CaSn<sub>0.25</sub>Ti<sub>0.75</sub>O<sub>3</sub>/Sr<sub>0.5</sub>Pb<sub>0.5</sub>Hf<sub>0.25</sub>Ti<sub>0.75</sub>O<sub>3</sub> heterojunction, strained to KTa<sub>0.5</sub>Nb<sub>0.5</sub>O<sub>3</sub> (001) by an ML model of a dielectric-dependent hybrid+SOC (remark: this method failed a lab check) => CBM of Sr<sub>0.5</sub>Pb<sub>0.5</sub>Hf<sub>0.25</sub>Ti<sub>0.75</sub>O<sub>3</sub> relative to CaSn<sub>0.25</sub>Ti<sub>0.75</sub>O<sub>3</sub> -0.20 eV